## junction between KNbO3 and KxAg1−xTaO3 (x = 0.5), pseudomorphic on Ba0.5Pb0.5TiO3(001)
an ML model of a dielectric-dependent hybrid+SOC results
remark: this method failed a lab check
conduction band step from KNbO3 to K0.5Ag0.5TaO3: 0.76 eV

## NiZrO3 (space group Pnma), (001) surface plane
ML-r²SCAN results
ΔE_H* (r2SCAN): 0.21 eV

## Ge3TeS2 (space group P3m1)
ML-r²SCAN and r²SCAN+rVV10 results
static dielectric constant κ: 85

## CaMg5P4 (space group P-3m1)
ML-r²SCAN results
estimated E_gap: 1.65 eV

## Sc2Ni3RuSi4 (space group P-4m2)
ML-r²SCAN results
B0: 167 GPa

## Tc2RuSi3 (space group P4/mmm)
ML-r²SCAN results
formation energy: -0.54 eV/atom

## Sr2Zn3Ga4Al (space group P-4m2)
ML-HSE results
estimated E_gap: 0.00 eV

## CaMgO2 (space group P3121), (01-12) surface plane
ML-r²SCAN+rVV10 results
IP: 4.65 eV

## NbRh3Ga2 (space group P-3m1), (0001) surface plane
ML-RPBE results
chlorine adsorption energy calculated with the RPBE functional: -0.61 eV

## zinc gallium silicon oxide glass (Zn0.49Ga0.28Si0.23O1.37)
ML-r²SCAN results
remark: a learned potential made the glass
static relative permittivity εr: 9.8

## INi2AlO6 (space group P63/m)
ML-r²SCAN+U results
shear modulus μ: 70 GPa

## Mn2GeO4 (space group Pnma), Mn interstitial (Mn_i)
an ML model of the study of a defect (r²SCAN, against HSE06's band edges) results
remark: further charges may be stable
formation energy of the defect with the Fermi level at mid-gap, under growth conditions that favour it: 1.85 eV

## ordered InSn0.75Ge0.25As (space group P4mm)
ML-r²SCAN+rVV10 results
formation energy: -0.09 eV/atom

## amorphous Hf60Pb22Ti10Si8 oxide
ML-r²SCAN+rVV10 results
remark: a learned potential made the glass
density (d): 8.13 g/cm3

## AuNbF6 (space group R-3)
ML-r²SCAN results
formation energy: -2.62 eV/atom

## Sc4Rh2ZnGa (space group R-3m)
ML-r²SCAN results
ħω_p: 4.32 eV

## Gd2Ge2O7 (space group Fd-3m)
ML-r²SCAN results
remark: without LO-TO splitting
ω_max(Γ): 742 cm-1

## Y3Ge5 on Ga2AsSb(001)
ML-r²SCAN results
interface energy per unit area: -0.05 J m-2

## Hf5TaN6 (space group C2/m), neutral vacancy on the N sublattice (V_N), N-rich
ML-r²SCAN results
defect formation energy: 2.54 eV

## AgLaOS(001)/SnO(001) interface
ML-r²SCAN+rVV10 with HSE06 band edges results
valence band step from SnO to AgLaOS: -0.36 eV

## Li7Br8 (space group C2)
ML-r²SCAN+D4 results
static dielectric constant κ: 13.1

## YMg(110)/tetragonal GeO2(100)
ML-r²SCAN+rVV10 with HSE06 band edges results
remark: this method failed a lab check
n-type barrier height: -0.28 eV

## amorphous Co70Nb15Fe15
ML-r²SCAN results
remark: a learned potential made the glass; the modulus is about 15% above a fully relaxed glass's
elastic modulus: 159 GPa

## amorphous Si65Y31La4 oxide
ML-r²SCAN results
remark: a learned potential made the glass
energy of formation: -3.22 eV/atom

## ZrP (space group C2/m), P migration by the interstitial mechanism, path: the easiest
ML-r²SCAN+rVV10 on a learned potential's paths results
migration barrier: 1.21 eV

## K8Cl9F3 (space group Cccm)
ML-r²SCAN results
shear modulus μ: 8.3 GPa

## Mg2TiO4 (space group C2), Sn-on-Ti substitution (Sn_Ti), in the growth that favours it most
ML-r²SCAN+rVV10 with HSE06 band edges results
remark: further charges may be stable
formation energy with the Fermi level at midgap: 0.33 eV

## Si-Y-Mg-O glass (cation ratio Si:Y:Mg = 86:8:6)
ML-HSE results
remark: a learned potential made the glass
estimated band gap (tail states included): 5.97 eV

## C in Mo at 550 K
ML-r²SCAN results
ΔG_seg (bulk → GB): -2.27 eV

## Re(0001)/monolayer WSi2N4 contact
ML-r²SCAN+rVV10 results
unrelaxed W_sep: 0.48 J m-2

## V2Ga2Te2Ir3Pt2 (space group Pnma)
ML-r²SCAN results
estimated E_gap: 0.00 eV

## Fe4AlSn (space group Amm2)
ML-r²SCAN results
shear modulus μ: 55 GPa